Properties predicted by machine learning (not calculations):

With ML-r2SCAN with HSE06 band edges, we obtain for P_N in Hf2(CN2)N2 (P-3m1, trigonal) (remark: further charges may be stable) a transition level ε(0/-1) measured from the VBM of 2.75 eV.
With ML-DFT (r2SCAN), we obtain for K5Na5Th5Se9S6 (P1, triclinic) a static k value of 11.7.
With ML-DFT (r2SCAN), we obtain for a neutral Hf vacancy in Ba5Hf11TaV (C2) (Hf-rich) an E_form of 1.63 eV.
Calculations on a dilute W solute in Sn (Fd-3m) with ML-DFT (r2SCAN) yield an enthalpy of solution from the pure element of 3.76 eV.
Calculations on Si0.8Sr0.08Sc0.06Al0.06O1.86 glass with an ML model of a learned potential yield a mass density of 2.47 g/cc.
Calculations on Ti_Ta in Ta2Pt3S8 (Pbam, orthorhombic) with ML-hybrid DFT (HSE06) (remark: further charges may be stable) yield a transition level ε(0/-1) measured from the VBM of 0.18 eV.
With ML-r2SCAN+U and HSE06, we obtain for LiMgNiMoO4 (I-4m2, tetragonal) a static k value of 13.6.
Calculations on Y2CdCo4Mo2 (P-31m, trigonal) with ML-r2SCAN+rVV10 yield a ΔE_f of 0.03 eV per atom.
Calculations on a-SiO2/a-HfO2 (oxide layer: 75% Ga + 25% Al) with ML-DFT (r2SCAN) (remark: a learned potential made the glass; this method failed a lab check; the HfO2 is largely crystalline) yield a threshold voltage shift ΔV_th of 0.151 V.
With ML-DFT (r2SCAN), we obtain for the Ni3Zr–SiO2 interface (remark: a learned potential made the glass; this method failed a lab check) an effective work function (EWF) of 4.02 eV.
Calculations on NbTe2(20-1) [C2/m] on top of Ca2SnO4(101) [Pbam] with ML-r2SCAN+rVV10 with HSE06 band edges (remark: this method failed a lab check) yield an n-type SBH of 2.44 eV.
With ML-DFT (r2SCAN), we obtain for amorphous Fe37Co22B20Al21 (remark: a learned potential made the glass) a mass density of 6.42 g/cc.